ML-DFT-HSE06 gives amorphous Si$_{0.75}$Ti$_{0.2}$Mg$_{0.05}$O$_{1.418}$N$_{0.355}$ (remark: a learned potential made the glass) a predicted gap with tail states of 3.30 eV.
ML-r²SCAN+rVV10 predicts that bilayer TaSe$_{2}$ (remark: this method failed a lab check) has a work of separation of 0.359 J/m².